Predictions of a model fitted to DFT for real and hypothetical materials

- GaAl2 (P-3m1): ML-r2SCAN, quasi-harmonic to first order average linear CTE at 300 K (r2SCAN) 21 ppm/K
- Rh3SnAl2 (10-10) (P6/mmm): ML-LDA specific surface energy 1.9 J/m²